| compound | space group | system | method | remark | result |
|---|---|---|---|---|---|
| amorphous Ba59Hf41 oxide | - | - | ML-r²SCAN+rVV10 | a learned potential made the glass | E 57 GPa |
| SrMg2Bi2 (0001) (P-3m1)/RbN3 (001) (I4/mcm) interface | - | - | ML-r²SCAN+rVV10 with HSE06 band edges | - | VBO (SrMg2Bi2 − RbN3) 3.84 eV |
| MoFeB4 | P1 | - | ML-DFT (r2SCAN) | - | Drude plasma frequency 2.09 eV |
| Tl16Hg7CdI8Br24 | Cm | (11-1) surface | ML-DFT (r2SCAN) | - | γ_surf 0.10 J/m2 |
| Al21.5Si16.7Y1.6O44.6N15.7 glass | - | - | ML-DFT (r2SCAN) | a learned potential made the glass | estimated energy gap including band tails 3.50 eV |
| MgTi2O4 | P1 | - | ML-r²SCAN+U | - | formation enthalpy -3.09 eV atom⁻¹ |
| Ca3Pt8Cu | R3m | - | ML-DFT (r2SCAN) | - | Drude plasma frequency 4.29 eV |
| CrRh3Pt12 | I4/mmm | - | ML-DFT (r2SCAN) | - | Drude plasma frequency 5.64 eV |